Machine-learning estimates for possibly hypothetical materials.

ML-r2SCAN+rVV10 run on non-crystalline zinc tin oxide (Sn/(Zn+Sn) = 0.18) (remark: a learned potential made the glass) finished: formation energy = -1.60 eV/atom
ML-DFT-r2SCAN run on a-Co₀.₅₆B₀.₂₅La₀.₁₉ (remark: a learned potential made the glass) finished: formation energy = -0.05 eV/atom
ML-r2SCAN+rVV10 run on non-crystalline germanium hafnium oxynitride (Ge₀.₆₃Hf₀.₃₇O₀.₉₅₉N₀.₆₉₄) (remark: a learned potential made the glass) finished: formation energy = -1.76 eV/atom
ML-r2SCAN+rVV10 run on non-crystalline Si₀.₄₂Te₀.₃₉Ge₀.₁₉ (remark: a learned potential made the glass) finished: formation energy = 0.11 eV/atom